At the ML-r2SCAN meta-GGA level, Cl2CsO2P (Pnma, orthorhombic) shows a widest phonon gap of 325 cm-1.
At the ML-r2SCAN meta-GGA level, Al11Ir2 (I-43m, cubic) shows a mean sound speed of 4.00 km/s.
At the ML-r2SCAN+rVV10 shifted to the HSE06 gap level, C2H6GaCl3Te (Pbcm, orthorhombic) shows a birefringence at long wavelengths of 0.056.
According to ML-r2SCAN meta-GGA, Ag3AuMg3 (P-6, hexagonal) has a lowest plasmon of 7.9 eV.
At the ML-r2SCAN+U level, CeNi3O12Ti4 (I4/mmm, tetragonal) shows a spin polarisation of current of 99 %.
At the ML-r2SCAN meta-GGA level, Ba2CoFO3 (P4/nmm, tetragonal) shows a vibrational free energy (200 K) of 27.4 meV/atom.
According to ML-r2SCAN+rVV10 shifted to the HSE06 gap, TlH2I (Pnna) has a refractive index at 589 nm of 2.31.
At the ML-r2SCAN shifted to the HSE06 gap level, Ga2MnO5 (I4/m, tetragonal) shows an onset of direct absorption at 1 per μm of 3.45 eV.